A fitted model's guesses for materials that may not exist (not simulated directly):

ML-r2SCAN meta-GGA predicts that monoclinic TiV2WO10(101) surface [Pc] (from the bulk band edges) has a valence band maximum below the vacuum level of 9.03 eV.

ML-r2SCAN+rVV10 predicts that monoclinic BiPaSe4(10-2) surface [P2/m] (from the bulk band edges) has a valence band maximum below the vacuum level of 5.84 eV.

ML-HSE06 hybrid DFT predicts that monoclinic CsGdMo2O8(110) surface [P2/c] (from the bulk band edges) has a valence band maximum below the vacuum level of 8.14 eV.

ML-HSE06 hybrid DFT gives orthorhombic Ca(OH)F(101) surface [Pnma] (from the bulk band edges) a valence band maximum below the vacuum level of 7.27 eV.

ML-HSE06 hybrid DFT predicts that orthorhombic lanthanum chromium oxide(010) surface (from the bulk band edges) has a valence band maximum below the vacuum level of 5.49 eV.

ML-r2SCAN+rVV10 gives monoclinic GeSb2Se5(001) surface [P21/c] (from the bulk band edges) a valence band maximum below the vacuum level of 5.64 eV.

ML-HSE06 hybrid DFT gives a (331) slab of cubic Cs2Te (caesium telluride) [Fm-3m] (from the bulk band edges) a valence band maximum below the vacuum level of 3.78 eV.

ML-HSE06 hybrid DFT predicts that tetragonal AgYF4(100) surface [P4/mmm] (from the bulk band edges) has a valence band maximum below the vacuum level of 7.43 eV.